We used a machine-learned model to estimate what the named method would give for every value below; these are not calculations or measurements. Some random noise has been added.

The relaxed interfacial work of separation obtained with ML-estimated r2SCAN for bixbyite-type In2O3(110) covered first with 9.6e14 atoms/cm² of F and then with RuAl(110) (remark: not checked against measurements) is about 1.1 J/m2.
For an overlayer of K(110) on Hf-ended HfB2(0001) (aluminium diboride structure) with 5.4e14 Cr atoms per square centimetre at the buried interface (remark: this method has passed no lab check, and failed one on pairs that react), the relaxed work of separation (impurity left on the energetically preferred surface) expected from ML-estimated r2SCAN+rVV10 is 0.79 J/m2.
System: Sr(001) bonded to litharge-type SnO(001) with 3.5e14 H atoms per square centimetre in between (remark: this method failed a lab check: a work of adhesion's change between two substrates); functional: ML-estimated r2SCAN+rVV10; work of separation: 0.59 J/m².
Checked the ML-estimated r2SCAN+rVV10 work of separation (relaxed separated slabs minus the joined interface, per unit area, with the impurity on its preferred side) for rock salt-type HfN(001) covered first with S at 8.9 atoms per nm² and then with Sn(100) (remark: this method has passed no lab check, and failed one on pairs that react) and got 1.06 J/m2.
According to ML-estimated r2SCAN+rVV10, the relaxed film-substrate work of separation for Ir(111)/tetragonal zirconia-type HfO2(101) with Cl at an areal density of 11.1 nm^-2 between film and substrate (remark: this method failed a lab check: a work of adhesion's change between two substrates) equals 0.96 J/m².
Within ML-estimated r2SCAN, the relaxed work of separation for Pb(001) deposited over a sheet density of 1.4e15 Mg atoms per cm² on Ti2N(111) (anti-rutile structure) (remark: not checked against measurements) comes to 1.1 J/m2.
In the case of Ir(001) in contact with ZrSiO4(100) (zircon structure) across an interface containing 1.3e15 atoms/cm² of O (remark: this method failed a lab check: a work of adhesion's change between two substrates), the work of separation (relaxed separated slabs minus the joined interface, per unit area, with the impurity on its preferred side) from ML-estimated r2SCAN+rVV10 is about 0.7 J/m2.
As for the Ru(0001)/IrSi(011) (MnP structure) boundary decorated with Cl at a coverage of 0.17 ML (remark: this method has passed no lab check, and failed one on pairs that react), the interfacial work of separation (both surfaces relaxed, impurity retained by the one that binds it more strongly) with ML-estimated r2SCAN+rVV10 comes out at 1.78 J/m2.
The relaxed adhesion energy (work per area to split the interface, minimized over which surface keeps the impurity) for the Ru(0001)/B-ended aluminium diboride-type HfB2(0001) interface after the addition of Cl at 0.44 monolayer coverage (remark: this method has passed no lab check, and failed one on pairs that react), according to ML-estimated r2SCAN+rVV10, is 0.84 J/m2.
With the ML-estimated r2SCAN+rVV10 functional, the relaxed adhesion energy (work per area to split the interface, minimized over which surface keeps the impurity) for an overlayer of Ta(110) on δ-MoN-type MoN(10-10) with an amount of C equivalent to 0.44 ML at the buried interface (remark: this method has passed no lab check, and failed one on pairs that react) works out to 2.8 J/m2.
We report the ML-estimated r2SCAN relaxed film-substrate work of separation for a layer of CuAu(101) on a substrate of YOF(0001) (rhombohedral oxyfluoride structure) with 1.3e15 atoms/cm² of Mg sandwiched between them (remark: not checked against measurements) as about 0.6 J/m2.
In ML-estimated r2SCAN+rVV10, the interfacial work of separation (both surfaces relaxed, impurity retained by the one that binds it more strongly) associated with Al3Sc(111) on B-ended aluminium diboride-type HfB2(0001) with O at 0.38 monolayer coverage trapped beneath the film (remark: this method has passed no lab check, and failed one on pairs that react) is 2.0 J/m².
We consider the Ni(001)/rock salt-type LiF(110) boundary decorated with 2/3 ML of N (remark: this method failed a lab check: a work of adhesion's change between two substrates), for which the ML-estimated r2SCAN+rVV10 relaxed work of separation (cost per unit area of detaching the film, with the impurity on the more favourable face) is 0.5 J/m².
For the relaxed work of adhesion of Li(110) in contact with N-ended Ta2N(-12-11) (ε-Fe2N structure) across an interface containing F at a coverage of 1/3 ML (remark: this method has passed no lab check, and failed one on pairs that react), ML-estimated r2SCAN+rVV10 yields about 2.21 J/m².
